Surrogate-model predictions

When C on Si's site next to Y on Si's site in β-Si3N4 (P63/m) is calculated with ML-HSE06 (remark: shallow levels aren't counted), the Ec − ε(0/+) is 5.29 eV.
We ran surrogate HSE06 on a Sn-on-Hf substitution adjacent to a N-on-O substitution in o-hafnium(IV) oxide (Pca2_1, No. 29) (remark: shallow levels aren't counted) and found that its Ec − ε(+/2+) is 4.33 eV.
When an As-on-Mo substitution adjacent to an Ag-on-Mo substitution in molybdenite (moly disulfide) (P6_3/mmc, No. 194) is calculated with surrogate HSE06 (remark: shallow levels aren't counted), the Ec − ε(3-/2-) is 0.09 eV.
When a Ni interstitial defect adjacent to a Zn-on-Ga substitution in gallium mononitride (GaN) is calculated with ML-predicted HSE06 (remark: shallow levels aren't counted), the Ec − ε(-/0) is 0.72 eV.
We ran ML-HSE06 on a N-on-O substitution adjacent to a C-on-Y substitution in cubic yttrium sesquioxide (remark: shallow levels aren't counted) and found that its Ec − ε(0/2+) is 3.56 eV.
We ran surrogate HSE06 on Pd on Si's site next to Pd on Si's site in diamond cubic Si (Fd-3m) (remark: shallow levels aren't counted) and found that its Ec − ε(2-/-) is 0.08 eV.
When a missing C atom adjacent to an I-on-C substitution in 4H-carborundum (P6_3mc, No. 186) is calculated with estimated HSE06 (remark: shallow levels aren't counted), the Ec − ε(2+/3+) is 1.98 eV.
When Sn on Zn's site next to interstitial C in wurtzite ZnO (P63mc) is calculated with ML-predicted HSE06 (remark: shallow levels aren't counted), the Ec − ε(3+/4+) is 2.34 eV.